Estimated by a model fitted to DFT

{"compound": "Ruddlesden-Popper Ba2ZrS4(001) on top of monoclinic InNbO4(110)", "method": "ML-estimated r²SCAN+rVV10", "work of separation [J/m2]": 1.07}
{"compound": "rhombohedral RbLuS2(0001) on top of monoclinic YTaO4(010)", "method": "ML-estimated r²SCAN+rVV10", "work of separation [J/m2]": 0.29}
{"compound": "hexagonal Sc2O2S(0001) on top of cubic BaZrO3(100)", "method": "ML-estimated r²SCAN+rVV10", "work of separation [J/m2]": 1.25}
{"compound": "tetragonal ScPO4(100) on top of hexagonal WSe2(0001)", "method": "ML-estimated r²SCAN+rVV10", "work of separation [J/m2]": 0.32}
{"compound": "hexagonal Ti(10-11) on top of tetragonal TaAs(101)", "method": "ML-estimated r²SCAN+rVV10", "work of separation [J/m2]": 4.32}
{"compound": "P63/mmc Mg(0001) on Fm-3m KH(100)", "method": "ML-estimated r²SCAN+rVV10", "remark": "this method failed a lab check: work of separation", "work of separation [J/m2]": 0.37}
{"compound": "orthorhombic PbCl2(001) on top of hexagonal MoSe2(0001)", "method": "ML-estimated r²SCAN+rVV10", "work of separation [J/m2]": 0.28}
{"compound": "InSe(0001) [P63/mmc] on top of rhombohedral BaSiF6(11-20)", "method": "ML-estimated r²SCAN+rVV10", "work of separation [J/m2]": 0.2}